These calculated values have been blurred a little, so none is exact

* monoclinic HfO2 (space group P21/c), C on O's site next to a vacancy of O: approximate HSE06 (remark: C_O–v_O(+8) may not be converged; C_O–v_O(+6) may not be converged) transition level ε(6+/8+) measured down from the CBM 4.54 eV